{"formula": "MgSb4O7", "sg": "P-3m1", "xc": "ML-r2SCAN+rVV10 and r2SCAN", "average ħω_LO [meV]": 57}
{"formula": "ScAsO3S", "sg": "P-1", "xc": "ML-r2SCAN+rVV10 and r2SCAN", "average ħω_LO [meV]": 62}
{"formula": "Cs2PtSe2", "sg": "Immm", "xc": "ML-r2SCAN+rVV10 and r2SCAN", "average ħω_LO [meV]": 13}
{"formula": "CsZrTiNbO7", "sg": "P-1", "xc": "ML-r²SCAN", "average ħω_LO [meV]": 64}
{"formula": "LaTlGa2P4", "sg": "P-1", "xc": "ML-r2SCAN+rVV10 and r2SCAN", "average ħω_LO [meV]": 27}
{"formula": "Ca4Mg3H14", "sg": "P-62m", "xc": "ML-r²SCAN", "average ħω_LO [meV]": 105}
{"formula": "SrZn2Ti2O7", "sg": "Imm2", "xc": "ML-r²SCAN", "average ħω_LO [meV]": 69}
{"formula": "CaMg12H12", "sg": "P31c", "xc": "ML-r²SCAN", "average ħω_LO [meV]": 72}
{"formula": "copper zinc germanium sulfide", "sg": "Pc", "xc": "ML-r²SCAN", "average ħω_LO [meV]": 38}
{"formula": "LuCa2VN4", "sg": "Pmn2_1", "xc": "ML-r²SCAN", "average ħω_LO [meV]": 65}
{"formula": "NS", "sg": "Cm", "xc": "ML-r2SCAN+rVV10 and r2SCAN", "average ħω_LO [meV]": 36}
{"formula": "TlAuF6", "sg": "P312", "xc": "ML-r²SCAN", "average ħω_LO [meV]": 31}